Rough figures, taken from calculations and perturbed at random.

For substitutional B on the Ge site at the GaAs/Ge(001) interface (1.55×10¹⁴ per cm²), the segregation energy from bulk Ge at the approximate DFT (r2SCAN) level of theory is -0.13 eV.
For reference, the approximate DFT (r2SCAN) ΔE<sub>seg</sub> (Si<sub>0.5</sub>Ge<sub>0.5</sub> bulk → interface) for Si<sub>0.5</sub>Ge<sub>0.5</sub> on (001) Si with Te substitution for either Ge or Si at the interface (1.69×10¹⁴ per cm²) (remark: the alloy is an ordered stand-in) is about -0.08 eV.
Approximate hybrid DFT (HSE06) puts the segregation energy from bulk Ge for F in an interfacial interstitial site of the Ge-on-Si(110) heterostructure (1.59×10¹⁴ per cm²) at -0.1 eV.
Method: approximate DFT (r2SCAN); property: ΔE<sub>seg</sub> (Si<sub>0.5</sub>Ge<sub>0.5</sub> bulk → interface); structure: S in place of Ge or Si at the interface of Si0.5Ge0.5 on Si(111) (1.95×10¹⁴ per cm²) (remark: the alloy is an ordered stand-in); value: about -0.16 eV.
For H as an interstitial at the interface of Si0.5Ge0.5 on Si(110) (0.6×10¹⁴ per cm²) (remark: the alloy is an ordered stand-in), we find the approximate DFT (r2SCAN) segregation energy from bulk Si to be 0.03 eV.
If approximate hybrid DFT (HSE06) is used for B replacing Ga or In at the interface of In<sub>0.5</sub>Ga<sub>0.5</sub>P grown on GaAs(001) (1.56×10¹⁴ per cm²), the resulting ΔE<sub>seg</sub> (In<sub>0.5</sub>Ga<sub>0.5</sub>P bulk → interface) is -0.13 eV.
